Surrogate-model predictions

When F-43m TiPtGe(110) on Pnma YAlO3(100) is calculated with ML-r²SCAN+rVV10, the ideal work of separation (W_sep) is 1.9 J/m2. When Pm-3m TiTc(100) on Fm-3m Au(100) is calculated with ML-r²SCAN+rVV10, the ideal work of separation (W_sep) is 3.3 J/m2. When orthorhombic ZrSi(010)/PbFCl-type NdOCl(001) is calculated with ML-r²SCAN+rVV10 (remark: this method failed a lab check: work of separation), the ideal work of separation (W_sep) is 0.3 J/m2. We ran ML-r²SCAN+rVV10 on cubic ZrN(100)/orthorhombic GeS(100) (remark: this method failed a lab check: work of separation) and found that its ideal work of separation (W_sep) is 1 J/m2. When ZrSi2-type HfGe2(010)/cubic LaPd3(100) is calculated with ML-r²SCAN+rVV10, the ideal work of separation (W_sep) is 3.2 J/m2. We ran ML-r²SCAN+rVV10 on fcc Ag(111)/orthorhombic Ca2Sn(001) (remark: this method failed a lab check: work of separation) and found that its ideal work of separation (W_sep) is 1.4 J/m2. We ran ML-r²SCAN+rVV10 on Fd-3m Ca2Ta2O7(100) on I4/mmm Na4OI2(001) and found that its ideal work of separation (W_sep) is 0.5 J/m2. When cubic GaAs(111)B/rhombohedral TlSbTe2(0001) is calculated with ML-r²SCAN+rVV10, the ideal work of separation (W_sep) is 0.5 J/m2. When trigonal MgBr2(0001)/rhombohedral InF3(0001) is calculated with ML-r²SCAN+rVV10, the ideal work of separation (W_sep) is 0.2 J/m2. When trigonal HfSe2(0001)/cubic InSb(110) is calculated with ML-r²SCAN+rVV10, the ideal work of separation (W_sep) is 0.2 J/m2. We ran ML-r²SCAN+rVV10 on WC-type ZrTe(10-11)/cubic ThN(111) and found that its ideal work of separation (W_sep) is 2.2 J/m2. We ran ML-r²SCAN+rVV10 on cubic NbO(100)/tetragonal BaNb4O6(001) and found that its ideal work of separation (W_sep) is 3.9 J/m2. When rhombohedral PdCoO2(0001)/cubic GaP(111)A is calculated with ML-r²SCAN+rVV10 (remark: this method failed a lab check: work of separation), the ideal work of separation (W_sep) is 3.3 J/m2. We ran ML-r²SCAN+rVV10 on the Cu3Au(111)/MoO2(−101) interface (remark: this method has passed no lab check, and failed one on pairs that react) and found that its separation work is 1.2 J/m2. When cubic RuAl(100)/tetragonal La2O2Te(101) is calculated with ML-r²SCAN+rVV10 (remark: this method failed a lab check: work of separation), the ideal work of separation (W_sep) is 1.7 J/m2. When Pmmn Cu3Al(001) on P42/mnm MoO2(101) is calculated with ML-r²SCAN+rVV10, the ideal work of separation (W_sep) is 2.1 J/m2.